1. 2L-SbAsO₃: ML-r2SCAN+rVV10 (remark: this method failed a lab check) work of separation 0.36 J/m²